Machine-learning estimates, not calculations

Task: estimate the ML-predicted r²SCAN+rVV10 result for Ba2CaWO6(001) with a cubic CdSe(100) overlayer.
Answer: work of separation per unit area 1.09 J m-2